Rough figures, taken from calculations and perturbed at random

We ran approximate HSE06 on Cr diffusing interstitially in Al1 As1 (+1 charge state, unpaired electrons: 5) and found that its E<sub>m</sub> (3D) is 0.89 eV.

We ran approximate r2SCAN on Br migration by the interstitial mechanism in La2O3 (P-3m1) (hexagonal, charge +1) and found that its migration energy barrier E<sub>m</sub> parallel to the (0 0 1) plane is 2.32 eV.

We ran approximate r2SCAN on vacancy-assisted diffusion of substitutional Mg on Ga sites in monoclinic Ga2 O3 (C2/m, No. 12) (β-phase, -4 charge state) (remark: The guest and the vacancy have formal charges of one sign, so they may repel, and be kept together only by the definition) and found that its migration barrier height along [0 1 0] is 1.53 eV.

We ran approximate r2SCAN on Nb migration by the vacancy mechanism in ZrN (Fm-3m) (rock-salt, on Zr's site, paired with a vacancy of Zr) and found that its E<sub>m</sub> (3D) is 4.03 eV.

We ran approximate r2SCAN on Ru diffusing interstitially in tetragonal O1 Sn1 (P4/nmm, No. 129) (tetragonal, +1 charge state, unpaired electrons: 1) (remark: The search reached its limit of time before it had tried every likely hop, so a lower path is likelier than usual) and found that its migration energy barrier E<sub>m</sub> parallel to the (0 0 1) plane is 0.78 eV.

When Ta migration by the vacancy mechanism in ZrO2 (P21/c) (monoclinic, on Zr's site, paired with a vacancy of Zr, charge -3) is calculated with approximate r2SCAN, the migration barrier height along [0 0 1] is 3.82 eV.

We ran approximate r2SCAN on S migration by the vacancy mechanism in ZnSe (F-43m) (zinc-blende, on Se's site, paired with a vacancy of Se, charge 0) and found that its E<sub>m</sub> (3D) is 2.97 eV.

We ran approximate r2SCAN on vacancy-assisted diffusion of substitutional Ti on Ru sites in Ru and found that its E<sub>m</sub> (3D) is 2.35 eV.

When vacancy-assisted diffusion of substitutional Fe on B sites in cubic As1 B1 (F-43m, No. 216) (zinc-blende, -3 charge state, unpaired electrons: 1) is calculated with approximate HSE06 (remark: If the spin changes on the way, to 3 unpaired electrons, the barrier in r2SCAN could be as low as 2.51 eV; In HSE06 the form with 3 unpaired electrons is 0.38 eV lower, and its own barrier is 2.86 eV; In r2SCAN, in the smaller cell, this record's own spin lies at only 2.30 eV at the highest saddle of the path with 3 unpaired electrons), the E<sub>m</sub> (3D) is 2.94 eV.

We ran approximate r2SCAN on vacancy-assisted diffusion of substitutional F on O sites in cubic O3 Y2 (Ia-3, No. 206) (bixbyite, +1 charge state) and found that its E<sub>m</sub> (3D) is 2.01 eV.

We ran approximate r2SCAN on Br diffusing interstitially in hexagonal Mo1 S2 (P6<sub>3</sub>/mmc, No. 194) (bulk 2H, +1 charge state) (remark: The test that the top is a first-order saddle didn't settle) and found that its migration energy barrier E<sub>m</sub> parallel to the (0 0 1) plane is 0.29 eV.

We ran approximate r2SCAN on N diffusing interstitially in cubic Ta (Im-3m, No. 229) (bcc) and found that its E<sub>m</sub> (3D) is 1.53 eV.

We ran approximate HSE06 on Cu diffusing interstitially in monoclinic Hf1 O4 Zr1 (Pc, No. 7) (ordered ferroelectric, +1 charge state) and found that its migration barrier height along [1 0 0] is 1.53 eV.

We ran approximate r2SCAN on B diffusing interstitially in Te1 Zn1 (-1 charge state) and found that its E<sub>m</sub> (3D) is 0.48 eV.

When Ge diffusing interstitially in hexagonal B1 N1 (P6<sub>3</sub>/mmc, No. 194) (hexagonal, +2 charge state) is calculated with approximate r2SCAN, the migration energy barrier E<sub>m</sub> parallel to the (0 0 1) plane is 0.3 eV.

When Br diffusing interstitially in cubic Al5 O12 Y3 (Ia-3d, No. 230) (garnet, +1 charge state) is calculated with approximate HSE06, the E<sub>m</sub> (3D) is 1.03 eV.

We ran approximate r2SCAN on Mn diffusing interstitially in cubic Ge1 Si1 (F-43m, No. 216) (ordered zinc-blende, neutral, unpaired electrons: 3) and found that its E<sub>m</sub> (3D) is 0.22 eV.

We ran approximate HSE06 on W migration by the interstitial mechanism in ZnS (F-43m) (zinc-blende, charge 0) (remark: The program warned of excitonic_instability at the lowest form or on the highest hop, so an electronic state may not be the lowest; At the highest saddle the closed shell isn't the lowest electronic state; If the spin changes on the way, to 4 unpaired electrons, the barrier in r2SCAN could be as low as 0.61 eV; If the spin changes on the way, to 4 unpaired electrons, the barrier in HSE06 could be as low as 0.64 eV; If the spin changes on the way, to 2 unpaired electrons, the barrier in r2SCAN in the smaller cell could be as low as 0.98 eV) and found that its E<sub>m</sub> (3D) is 1.74 eV.

We ran approximate r2SCAN on vacancy-assisted diffusion of substitutional N on Si sites in hexagonal C1 Si1 (P6<sub>3</sub>mc, No. 186) (4H, -2 charge state, unpaired electrons: 1) and found that its migration energy barrier E<sub>m</sub> parallel to the (0 0 1) plane is 5.87 eV.

When Hf diffusing interstitially in hexagonal S2 W1 (P6<sub>3</sub>/mmc, No. 194) (bulk 2H, neutral) is calculated with approximate r2SCAN (remark: In r2SCAN a form with the displaced host atom further from the guest, or the host further rearranged, lies up to 0.2 eV below the lowest compact form; If the spin changes on the way, to 2 unpaired electrons, the barrier in r2SCAN could be as low as 0.64 eV; If the spin changes on the way, to 2 unpaired electrons, the barrier in HSE06 could be as low as 0.69 eV), the migration energy barrier E<sub>m</sub> parallel to the (0 0 1) plane is 0.17 eV.

When Ca migration by the interstitial mechanism in TiO2 (P42/mnm) (rutile, charge +2) is calculated with approximate HSE06 (remark: The test that the top is a first-order saddle didn't settle), the migration barrier height along [0 0 1] is 1.6 eV.

When Mg migration by the interstitial mechanism in GaAs (F-43m) (zinc-blende, charge +2) is calculated with approximate HSE06, the E<sub>m</sub> (3D) is 0.71 eV.

We ran approximate r2SCAN on Sn diffusing interstitially in rhombohedral Al2 O3 (R-3c, No. 167) (corundum, neutral) (remark: In r2SCAN a form with the displaced host atom further from the guest, or the host further rearranged, lies up to 0.4 eV below the lowest compact form) and found that its E<sub>m</sub> (3D) is 2.26 eV.

When vacancy-assisted diffusion of substitutional F on O sites in tetragonal Ge1 O2 (P4<sub>2</sub>/mnm, No. 136) (rutile, +1 charge state) is calculated with approximate r2SCAN, the E<sub>m</sub> (3D) is 3.6 eV.

We ran approximate HSE06 on Pd diffusing interstitially in trigonal O2 Si1 (P3<sub>2</sub>21, No. 154) (α-quartz, +1 charge state, unpaired electrons: 1) and found that its migration barrier height along [0 0 1] is 0.36 eV.

When Fe migration by the vacancy mechanism in GaSb (F-43m) (zinc-blende, on Ga's site, paired with a vacancy of Ga, charge -3, unpaired electrons: 5) is calculated with approximate r2SCAN, the E<sub>m</sub> (3D) is 1.24 eV.

When Ge diffusing interstitially in Ga1 N1 (+4 charge state) is calculated with approximate r2SCAN (remark: In r2SCAN a form with the displaced host atom further from the guest, or the host further rearranged, lies up to 0.5 eV below the lowest compact form), the migration energy barrier E<sub>m</sub> parallel to the (0 0 1) plane is 1.84 eV.

When Sn migration by the interstitial mechanism in CaF2 (Fm-3m) (fluorite-type, charge +2) is calculated with approximate HSE06 (remark: r2SCAN's barrier changed by -0.37 eV from the smaller supercell to the larger, so it may not be converged in the cell's size), the E<sub>m</sub> (3D) is 2.46 eV.

We ran approximate r2SCAN on Sn diffusing interstitially in hexagonal Se2 W1 (P6<sub>3</sub>/mmc, No. 194) (bulk 2H, +2 charge state) (remark: r2SCAN's barrier changed by -0.26 eV from the smaller supercell to the larger, so it may not be converged in the cell's size) and found that its migration energy barrier E<sub>m</sub> parallel to the (0 0 1) plane is 1.4 eV.

When vacancy-assisted diffusion of substitutional Sc on Hf sites in orthorhombic Hf1 O2 (Pca2<sub>1</sub>, No. 29) (polar orthorhombic, -5 charge state) is calculated with approximate r2SCAN (remark: The guest and the vacancy have formal charges of one sign, so they may repel, and be kept together only by the definition; The r2SCAN search in 96 sites also met a path whose top is at only about 2.2 eV), the migration barrier height along [0 0 1] is 2.83 eV.

When F diffusing interstitially in tetragonal O3 Sr1 Ti1 (I4/mcm, No. 140) (tetragonal, +1 charge state) is calculated with approximate r2SCAN (remark: r2SCAN's barrier changed by +0.56 eV from the smaller supercell to the larger, so it may not be converged in the cell's size; At the highest saddle the closed shell isn't the lowest electronic state), the E<sub>m</sub> (3D) is 2.28 eV.

We ran approximate r2SCAN on Br diffusing interstitially in Ga1 P1 (+1 charge state) and found that its E<sub>m</sub> (3D) is 1.14 eV.